Estimates, from a fitted model

For each compound: ML-estimated fundamental gap [eV]; ML-estimated enthalpy of formation [eV per atom]
Sm0.75In0.25N = 1.6 -1.33
AlBF2O3Sr = 7.8 -3.50
GaAgSeS = 2.2 -0.57
NbAg0.5Na0.5Se2O7 = 3.0 -1.58
LaTm3Se3S3 = 1.8 -2.27
Cs2FeAgS4 = 1.4 -0.87
AgIn0.25B0.75Se2 [No. 122] = 2.2 -0.24
Al0.7In0.3N = 3.7 -1.14